Surrogate-model predictions

Crystal & Space group & Case & Method & Result \\
\hline
rutile TiO2 & - & V_Ti-Be_i complex & estimated HSE06 & binding energy of the -2 complex 1.37 eV \\
4H-SiC & - & Ca on C's site next to Se on Si's site & ML-HSE06 & equilibrium binding energy at the valence band's top -0.33 eV \\
wurtzite ZnO & P63mc & Te_O-V_O pair & ML-predicted HSE06 & binding energy (positive if they attract) (Te_O(0) + v_O(0) → Te_O–v_O(0)) 0.57 eV \\
monoclinic HfO2 & - & carbon on the hafnium site paired with iodine substituting for oxygen & ML-HSE06 & stabilization energy of the pair in C_Hf(+2) + I_O(+3) → C_Hf–I_O(+5) 3.54 eV \\
zinc-blende ZnS & F-43m & Se in place of one S atom paired with a Sn_Zn substitution & ML-HSE06 & binding energy when E_F lies at the valence band's top -0.07 eV \\
quartz (SiO2) & P3221 & vacancy of Si next to interstitial N & estimated HSE06 & energy gain upon v_Si(0) + N_i(0) → v_Si–N_i(0) 4.11 eV \\
diamond cubic Si & Fd-3m & Cd on Si's site next to interstitial Li & ML-predicted HSE06 & binding energy (positive if they attract) (Cd_Si(-2) + Li_i(+1) → Cd_Si–Li_i(-1)) 1.15 eV \\
wurtzite AlN & - & C substituting for N next to a K atom at an interstitial site & ML-predicted HSE06 & charge-neutral pair binding energy 4.83 eV \\